Neural-network predictions for possibly hypothetical materials.

Task: estimate the ML-r2SCAN result for BaCoO5Pa (#148) (at T = 300 K).
Answer: κ_lat without phonon-isotope scattering 3.8 W/(m·K)

Q: What does ML-r2SCAN give for CdAl4As4S (I-4)?
A: The direction-averaged phonon thermal conductivity of the isotopically pure crystal at 300 K from the Boltzmann transport equation with r2SCAN is 12.0 W/(m·K).

Q: What does ML-r2SCAN+rVV10 give for Pr2Se2Te (#62) (at T = 300 K)?
A: The κ_lat without phonon-isotope scattering is 2.04 W/(m·K).

Task: estimate the ML-r2SCAN+rVV10 result for Br2ClLa2N (#72) (at T = 300 K).
Answer: κ_lat without phonon-isotope scattering 1.98 W/(m·K)

Q: What does ML-r2SCAN+rVV10 give for RbTlHfSe3 (P-3m1) (temperature: 300)?
A: The direction-averaged phonon thermal conductivity of the isotopically pure crystal at 300 K from the Boltzmann transport equation with r2SCAN is 0.91 W/(m·K).

Task: estimate the ML-r2SCAN result for BeLiP (#216) (temperature: 300).
Answer: direction-averaged phonon thermal conductivity of the isotopically pure crystal at 300 K from the Boltzmann transport equation with r2SCAN 19.3 W/(m·K)

Q: What does ML-r2SCAN give for AsF8Y (#11) (at T = 300 K)?
A: The κ_lat without phonon-isotope scattering is 1.28 W/(m·K).

Q: What does ML-r2SCAN give for BaRa3In8Se12O4 (P-1) (at 300 K)?
A: The κ_lat without phonon-isotope scattering is 0.55 W/(m·K).